At the ML-r2SCAN level, Ba2Au4ZnSi3 (P-4m2) shows an atomisation energy per atom of 3.85 eV atom⁻¹.
According to ML-r2SCAN, a neutral Ba vacancy in BaAlNbO5 (P3121) (Ba-rich) has a formation energy without structural relaxation of 11.5 eV.
At the ML-r2SCAN level, Sr3Sc5Cd2As5O5 (Cc) shows a maximum thickness-shear electromechanical coupling coefficient k² of 1.9 %.
According to ML-r²SCAN shifted to the HSE06 gap, Zn4P6N12Se (I-4m2) has a direct absorption onset at α = 10 μm⁻¹ of 6.24 eV.
According to ML-r²SCAN+rVV10, rhombohedral ordered LaSb0.5P0.5 (R-3m, rhombohedral) has an imaginary permittivity ε″ at 633 nm of 7.5.
According to ML-r2SCAN, rhombohedral Sn6Ge6Pd3Pt2Rh3 (R-3m, rhombohedral) has a compressional wave velocity of 4.30 km s⁻¹.
At the ML-HSE06 level, orthorhombic K2CsCaCl5 (Cmcm, orthorhombic) shows an estimated minimum direct band gap of 6.40 eV.
At the ML-r²SCAN+rVV10 level, trigonal Ta2CTeSe (P3m1, trigonal) shows a ρλ figure of merit along the worst transport axis of 261 ×10⁻¹⁶ Ω m².